Surrogate-model predictions

rhombohedral BaNiF6(11-20) grown on cubic AlAs(110) was studied in estimated r2SCAN+rVV10, where its work of separation equals 2.14 J/m².
Within estimated r2SCAN+rVV10, cubic Sr3SnO(110) grown on fcc Al(110) is found to have a work of separation of 1.17 J/m².
Within estimated r2SCAN+rVV10, P21212 Pd7Se4(100) on Fm-3m ZrB12(100) is found to have a work of separation of 3.13 J/m².
Within estimated r2SCAN+rVV10, orthorhombic Ru2Si(001) grown on orthorhombic ZrPtGe(001) is found to have a work of separation of 3.82 J/m².
Pm-3m YPd3(110) on Fm-3m ScSb(100) was studied in estimated r2SCAN+rVV10, where its work of separation equals 2.56 J/m².
rhombohedral Bi2Te3(0001) grown on hexagonal Na3P(0001) was studied in estimated r2SCAN+rVV10, where its work of separation equals 0.45 J/m².
Within estimated r2SCAN+rVV10, WC-type MoP(10-10) grown on cubic MgSe2(110) (remark: this method failed a lab check: work of separation) is found to have a work of separation of 1.01 J/m².
delafossite PtCoO2(01-12) grown on orthorhombic PdSi(111) was studied in estimated r2SCAN+rVV10, where its work of separation equals 2.74 J/m².